Surrogate-model predictions

Calculations on a NbAs2 (20-1)/V3Sb (110) stack with ML-r2SCAN+rVV10 yield a work of separation of 4.11 J/m².
Calculations on a Ta3Al2C (100)/BaHCl (001) stack with ML-r2SCAN+rVV10 (remark: this method failed a lab check: work of separation) yield a work of separation of 0.66 J/m².
Calculations on a HfS2 (0001)/Rb2Te (111) stack with ML-r2SCAN+rVV10 yield a work of separation of 0.29 J/m².
With ML-r2SCAN+rVV10, we obtain for a TlSbTe2 (0001)/BaAu2O4 (110) stack a work of separation of 0.89 J/m².
With ML-r2SCAN+rVV10, we obtain for a SrMg (100)/KNdTe2 (10-14) stack (remark: this method failed a lab check: work of separation) a work of separation of 0.69 J/m².
Calculations on a Co2Si (001)/In (101) stack with ML-r2SCAN+rVV10 yield a work of separation of 2.36 J/m².
With ML-r2SCAN+rVV10, we obtain for a Ti5Si3 (10-11)/Ag2BaSnS4 (100) stack (remark: this method failed a lab check: work of separation) a work of separation of 2.42 J/m².
Calculations on an InTe (111)/CaWO4 (112) stack with ML-r2SCAN+rVV10 (remark: this method failed a lab check: work of separation) yield a work of separation of 0.45 J/m².
Calculations on a Zr3AlN (001)/CaF2 (111) stack with ML-r2SCAN+rVV10 (remark: this method failed a lab check: work of separation) yield a work of separation of 0.72 J/m².
With ML-r2SCAN+rVV10, we obtain for R-3m RbLaO2(10-14) on Pnma YScO3(001) a work of separation of 0.98 J/m².
Calculations on a Mo3Si (110)/MnAl (001) stack with ML-r2SCAN+rVV10 yield a work of separation of 4.89 J/m².
With ML-r2SCAN+rVV10, we obtain for a PaN (100)/Ca4Sb2O (001) stack (remark: this method failed a lab check: work of separation) a work of separation of 0.89 J/m².
With ML-r2SCAN+rVV10, we obtain for I-42d CuGaSe2(110) on F-43m VFeSb(110) a work of separation of 2.09 J/m².
With ML-r2SCAN+rVV10, we obtain for a Pb (100)/Cu (110) stack a work of separation of 2.03 J/m².
Calculations on a Co2AlSi2 (01-11)/Pt3Ge (101) stack with ML-r2SCAN+rVV10 yield a work of separation of 3.31 J/m².
With ML-r2SCAN+rVV10, we obtain for a Li2Te (111)/Tm2O2S (0001) stack a work of separation of 0.59 J/m².
With ML-r2SCAN+rVV10, we obtain for a Pt2Ge (10-10)/TaTe4 (100) stack a work of separation of 1.22 J/m².
Calculations on an AlF3 (0001)/CuBSe2 (103) stack with ML-r2SCAN+rVV10 yield a work of separation of 0.64 J/m².
With ML-r2SCAN+rVV10, we obtain for a NiAl (110)/FeNi3 (100) stack a work of separation of 3.98 J/m².
Calculations on Cu(001) on SrSnO3(001) (orthorhombic perovskite structure) with ML-r2SCAN+rVV10 (remark: this method failed a lab check: a work of adhesion's change between two substrates) yield a work of separation of 1.6 J/m².
With ML-r2SCAN+rVV10, we obtain for Al(001) on NiSi(210) (MnP structure) (remark: this method has passed no lab check, and failed one on pairs that react) a work of separation of 2.63 J/m².
With ML-r2SCAN+rVV10, we obtain for a Co2MnGe (110)/Sn (100) stack a work of separation of 2.26 J/m².
Calculations on a PtSn (10-10)/tetragonal GeO2 (101) stack with ML-r2SCAN+rVV10 (remark: this method failed a lab check: work of separation) yield a work of separation of 0.86 J/m².
With ML-r2SCAN+rVV10, we obtain for P6/mmm TaB2(0001) on Pm-3m HoTl(111) a work of separation of 3.55 J/m².